Machine-learning estimates, not calculations

Task: estimate the ML-estimated r2SCAN+rVV10 result for a ZrSi(111)/Gd$_2$BiO$_2$(103) stack.
Answer: work of separation 1.52 J/m^2

Task: estimate the ML-estimated r2SCAN+rVV10 result for the interface between Cu$_3$Au(111) and KBr(110) (remark: this method failed a lab check: a work of adhesion's change between two substrates).
Answer: work of separation 0.49 J/m^2